Approximate values from a learned model for possibly hypothetical materials (not first-principles results).

We ran ML-r2SCAN+U on a (10-11)-oriented surface of rubidium thorium iridium oxide Rb2ThIrO6 (space group R3) and found that its E_vac − E_VBM is 3.73 eV.

We ran ML-r2SCAN+rVV10 on a (001)-oriented surface of scandium bismuth oxide ScBi3O6 (space group P21) and found that its E_vac − E_VBM is 5.11 eV.

We ran ML-r2SCAN+rVV10 on a (100)-oriented surface of calcium hypophosphite (space group C2/c) and found that its E_vac − E_VBM is 6.54 eV.

We ran ML-r2SCAN meta-GGA on a (201)-oriented surface of rubidium orthovanadate (space group P213) and found that its E_vac − E_VBM is 4.33 eV.

We ran ML-r2SCAN+U on a (10-1)-oriented surface of C13H13NO4 (space group P-1) and found that its E_vac − E_VBM is 5.42 eV.

When the (0001) surface of NaAl11O17 (space group P63/mmc) is calculated with ML-r2SCAN meta-GGA, the E_vac − E_VBM is 5.48 eV.

When a (010)-oriented surface of barium titanium nitride BaTiN2 (space group Pmm2) is calculated with ML-r2SCAN meta-GGA, the E_vac − E_VBM is 2.59 eV.

We ran ML-r2SCAN+rVV10 on a (0001)-oriented surface of zinc molybdenum oxide Zn3MoO6 (space group P3) and found that its E_vac − E_VBM is 7.39 eV.

We ran ML-r2SCAN+rVV10 on the (211) surface of CsGaPo2 (space group I4/mcm) and found that its E_vac − E_VBM is 4.30 eV.

When the (10-10) surface of BaCa3S4 (space group P63/mmc) is calculated with ML-r2SCAN+rVV10, the E_vac − E_VBM is 4.62 eV.

When the (102) surface of BaSrHf2O6 (space group I-42m) is calculated with ML-r2SCAN+rVV10, the E_vac − E_VBM is 5.20 eV.

When a (001)-oriented surface of hafnium zirconium nitride HfZr2N4 (space group Cmcm) is calculated with ML-r2SCAN+rVV10, the E_vac − E_VBM is 5.54 eV.

When a (001)-oriented surface of lanthanum molybdenum oxide La2MoO6 (space group I41/acd) is calculated with ML-r2SCAN meta-GGA, the E_vac − E_VBM is 6.45 eV.

We ran ML-r2SCAN meta-GGA on a (120)-oriented surface of cesium gallium fluoride CsGaF4 (space group P212121) and found that its E_vac − E_VBM is 8.19 eV.

We ran ML-r2SCAN+rVV10 on a (0001)-oriented surface of AlPO3 (space group P6322) and found that its E_vac − E_VBM is 6.10 eV.

When a (0001)-oriented surface of silver chromium diselenide (space group P-3m1) is calculated with ML-r2SCAN meta-GGA, the E_vac − E_VBM is 4.09 eV.